Values estimated by a neural network for possibly hypothetical materials (not simulated directly):

Pt3Sn(111) on MgGa2O4(001) (spinel structure) by ML-r2SCAN+rVV10 with HSE06 band edges → Ec − EF at the interface 2.0 eV
amorphous Pb37Sn33Ga30 oxide by ML-r2SCAN+rVV10 (remark: a learned potential made the glass) → Young's modulus 61 GPa
Pnnm InS(100) on Fm-3m CaF2(111), fit 3 by ML-r2SCAN+rVV10 (remark: this method failed a lab check) → work of separation per unit area 0.2 J/m2
monoclinic HgTl₃Na₃Cl₈ (P2/c, monoclinic) by ML-r2SCAN+rVV10 → ΔEf -1.5 eV atom⁻¹
AuVS2 (R-3m) by ML-HSE06 hybrid DFT → estimated bandgap 0.4 eV
triclinic RuZnNbN₂O₁₀ (P1, triclinic) by ML-HSE06 hybrid DFT → optical dielectric constant 4.0
Pd in Al at 750 K by ML-r2SCAN meta-GGA → free energy change per solute atom on segregation from the bulk to grain boundaries -0.4 eV
KAgBi2 (P4/nmm) by ML-r2SCAN+rVV10 → estimated bandgap 0.0 eV
monoclinic Ni₉Co₃Ga₄In₃AlMn₄ (P2₁/m, monoclinic) by ML-r2SCAN meta-GGA → estimated bandgap 0.0 eV
Zr(0001)/1L GaTe by ML-r2SCAN+rVV10 with HSE06 band edges (remark: this method failed a lab check) → Ec − EF at the interface 0.8 eV
rhombohedral ordered Mg₀.₅Zn₀.₅SnO₃ (R3, rhombohedral) by ML-r2SCAN meta-GGA → ΔEf -2.0 eV atom⁻¹
monolayer GaTe on VS2 by ML-r2SCAN+rVV10 with HSE06 band edges (remark: this method failed a lab check) → Ec − EF at the interface 1.6 eV